Estimates for ideal, clean interfaces

According to ML-r2SCAN+rVV10, a Sb$_2$Te(0001)/Hf(0001) junction has an ideal work of separation of 1.9 J/m2. According to ML-r2SCAN+rVV10, a NbIr(110)/orthorhombic BaTiO$_3$(010) junction (remark: this method failed a lab check: work of separation) has an ideal work of separation of 1.87 J/m2. At the ML-r2SCAN+rVV10 level, a cubic GeTe(110)/Gd$_3$NbO$_7$(100) junction shows an ideal work of separation of 0.84 J/m2. According to ML-r2SCAN+rVV10, Cu3Au(111) on CeO2(110) (fluorite structure) (remark: this method failed a lab check: a work of adhesion's change between two substrates) has an ideal work of separation of 1.18 J/m2. At the ML-r2SCAN+rVV10 level, a Cu(111)/Pr$_2$O$_2$S(0001) junction (remark: this method failed a lab check: work of separation) shows an ideal work of separation of 1.08 J/m2. According to ML-r2SCAN+rVV10, P42/mnm IrO2(100) on Pnma Sb2S3(100) (remark: this method failed a lab check: work of separation) has an ideal work of separation of 1.33 J/m2. At the ML-r2SCAN+rVV10 level, P42/mnm IrO2(100) on P-3m1 Hf2N2S(0001) (remark: this method failed a lab check: work of separation) shows an ideal work of separation of 2.62 J/m2. According to ML-r2SCAN+rVV10, a NiSi$_2$(110)/ZnSiAs$_2$(110) junction (remark: this method failed a lab check: work of separation) has an ideal work of separation of 1.53 J/m2.